1. CdHBr in #58: ML-HSE06+D3 formation enthalpy -0.4 eV per atom
2. NpOBr in #2: ML-r²SCAN+rVV10 estimated energy band gap 1.2 eV
3. amorphous La43Hf29Co28 oxide: ML-r²SCAN+rVV10 (remark: a learned potential made the glass) energy of formation from the elements -3.3 eV per atom
4. Fm-3m MgS(100) on Pmc21 InGaN2(100) [wurtzite (11-20)]: ML-r²SCAN+rVV10 (remark: this method failed a lab check) work of separation W<sub>sep</sub> 1.4 J/m^2
5. fcc Au(111) on a fergusonite NdNbO<sub>4</sub>(22-1) substrate, fit 3: ML-r²SCAN+rVV10 with HSE06 band edges (remark: this method failed a lab check; 4f levels left out) electron Schottky barrier 2.2 eV
6. HgAl2GeAs4 in I-42m: ML-r²SCAN+rVV10 formation enthalpy -0.3 eV per atom
7. cubic Ge(110) covered by cubic CuBr(110), fit 2: ML-r²SCAN+rVV10 with HSE06 band edges valence band offset of CuBr with respect to Ge -1.1 eV
8. interface between a-Hf<sub>0.6</sub>Zr<sub>0.4</sub>O<sub>2</sub> and 4H-SiC: ML-r²SCAN with hybrid band edges (remark: a learned potential made the glass; this method failed a lab check) conduction band offset of Hf<sub>0.6</sub>Zr<sub>0.4</sub>O<sub>2</sub> with respect to 4H-SiC 0.6 eV
9. Mg<sub>2</sub>AsN<sub>3</sub> in #36, H<sub>i</sub> center: ML-DFT-HSE06 (remark: further charges may be stable) (0/+) charge transition level above the VBM 3.1 eV
10. Sc4CoRh3 in Pmmm: ML-r²SCAN+rVV10 bulk modulus 139 GPa
11. Ag<sub>2</sub>GaSb<sub>3</sub>O<sub>7</sub> in #87: ML-DFT-r2SCAN clamped-ion dielectric permittivity ε(∞) 4.7
12. MoTaSc in #12: ML-r²SCAN+rVV10 shear modulus of elasticity 61 GPa
13. Ca<sub>0.5</sub>Pb<sub>0.5</sub>Zr<sub>0.75</sub>Sn<sub>0.25</sub>O<sub>3</sub>/Sr<sub>0.5</sub>Ca<sub>0.5</sub>Sn<sub>0.5</sub>Ti<sub>0.5</sub>O<sub>3</sub> heterojunction, pseudomorphic on AgNbO<sub>3</sub>(001): an ML model of a dielectric-dependent hybrid with spin–orbit coupling (remark: this method failed a lab check) valence band offset of Ca<sub>0.5</sub>Pb<sub>0.5</sub>Zr<sub>0.75</sub>Sn<sub>0.25</sub>O<sub>3</sub> with respect to Sr<sub>0.5</sub>Ca<sub>0.5</sub>Sn<sub>0.5</sub>Ti<sub>0.5</sub>O<sub>3</sub> 1.4 eV
14. GaAsSb (Sb content 50%)/SiGe (Ge content 59.375%) heterojunction, pseudomorphic on Ge(110): ML-HSE06 with spin–orbit coupling (remark: this method failed a lab check) conduction band offset of Si<sub>0.40625</sub>Ge<sub>0.59375</sub> with respect to GaAs<sub>0.5</sub>Sb<sub>0.5</sub> -0.1 eV
15. In<sub>2</sub>ZnS<sub>4</sub> in #121, v<sub>Zn</sub> center: ML-r²SCAN with HSE06 band edges (remark: further charges may be stable) (0/+) charge transition level above the VBM 0.6 eV
16. amorphous Ge39Si17S44: ML-r²SCAN+rVV10 (remark: a learned potential made the glass) dens. 3.2 g cm⁻³
17. amorphous Sr56As44 oxynitride with 27% N: ML-DFT-r2SCAN (remark: a learned potential made the glass) form. energy -2.2 eV per atom
18. Y<sub>4</sub>CaGe<sub>3</sub>O<sub>13</sub> in #173, at 300 K: ML-DFT-r2SCAN κ<sub>lat</sub> without phonon-isotope scattering 1.3 W m-1 K-1
19. monoclinic MoO<sub>2</sub>(010) on a cubic CaS(100) substrate: ML-r²SCAN+rVV10 with HSE06 band edges (remark: this method failed a lab check) electron Schottky barrier 2.7 eV
20. In<sub>5</sub>RbTe<sub>8</sub> in #12, temperature: 300: ML-DFT-r2SCAN isotropic average of the lattice thermal conductivity tensor at room temperature without isotopic disorder (phonon Boltzmann equation, r2SCAN meta-GGA) 0.3 W m-1 K-1
21. Sc3Ni20B6 in Fm-3m, Ni and Sc on each other's sites, charge: 0: ML-DFT-r2SCAN energy required to interchange two atoms on nearby lattice sites 1.7 eV
22. akdalaite (Al<sub>5</sub>O<sub>8</sub>H): ML-DFT-r2SCAN CBM effective mass 0.4 m_e
23. VNi<sub>2</sub>Ga on a Si(001) substrate: ML-r²SCAN with HSE06 band edges (remark: this method failed a lab check) electron Schottky barrier 0.5 eV
24. Mn<sub>3</sub>Ni<sub>2</sub>O<sub>8</sub> in #12: ML-DFT-HSE06 clamped-ion dielectric permittivity ε(∞) 6.0
25. AgC<sub>6</sub>F<sub>5</sub> in #63, H<sub>i</sub> center: ML-DD-RSH-CAM (remark: further charges may be stable) (-/0) charge transition level above the VBM 3.8 eV
26. PbKBP<sub>2</sub>O<sub>8</sub> in #9, K<sub>P</sub> center, in the growth that favours it most: ML-r²SCAN with HSE06 band edges (remark: further charges may be stable) formation energy with the Fermi level at midgap 3.6 eV
27. Sc<sub>6</sub>Sb<sub>2</sub>SeS<sub>7</sub> in #2, (001)-oriented surface: an ML model of the study of adsorption in HSE06+D4 (starting from r²SCAN's structures) ΔE<sub>ads</sub> of Cl (HSE06-D4) -0.6 eV
28. kesterite Cu<sub>2</sub>ZnSnS<sub>4</sub>(100) covered by rhombohedral TlBiS<sub>2</sub>(10-14): ML-r²SCAN+rVV10 with HSE06 band edges valence band offset of TlBiS<sub>2</sub> with respect to Cu<sub>2</sub>ZnSnS<sub>4</sub> 0.7 eV
29. (NH<sub>4</sub>)<sub>2</sub>Ni<sub>2</sub>P<sub>6</sub>O<sub>18</sub>·8H<sub>2</sub>O in #2: ML-r²SCAN+rVV10 estimated energy band gap 3.8 eV
30. amorphous As75B18Lu7 oxide: ML-r²SCAN+rVV10 (remark: a learned potential made the glass) energy of formation from the elements -1.8 eV per atom
31. Au<sub>6</sub>Fe<sub>5</sub>Al<sub>5</sub> in #6: ML-DFT-r2SCAN shear modulus of elasticity 40 GPa
32. interface between Nb(110) and Ti-terminated CaTiO<sub>3</sub>(010): ML-r²SCAN+rVV10 with HSE06 band edges electron Schottky barrier 0.3 eV